Machine-learning estimates, not calculations

crystal & functional & remark & work of separation [J/m²] \\
\hline
NiSi (111)/CaMgC$_{2}$O$_{6}$ (21-34) junction & ML-predicted r2SCAN+rVV10 & this method failed a lab check: work of separation & 0.99 \\
La$_{3}$TaO$_{7}$ (100)/MgSe (100) junction & ML-predicted r2SCAN+rVV10 & - & 0.5 \\